monoclinic LaNbO4 (C2/c) by ML-HSE06, on the structure from r2SCAN, of the electrons alone, at long wavelengths → Δn 0.098
cubic KCl (Pm-3m) by ML-r2SCAN and r2SCAN+rVV10 → Δn 0.000
tetragonal Ag2TiO3 (P4/nmm) by ML-r²SCAN → Δn 0.059
GdZr3V4O12 (R-3) by ML-HSE06 → Δn 0.071
monoclinic MgInO2 (C2/c) by ML-HSE06, of the electrons alone, at long wavelengths → Δn 0.324
Mn(SCO)2 (C2/m) by ML-r2SCAN+rVV10 and HSE06 → Δn 0.483
Na2MgV2O7 (P42/mnm) by ML-HSE06 → Δn 0.038
MgInAsTe (R3m) by ML-r2SCANh, of the electrons alone, at long wavelengths → Δn 0.070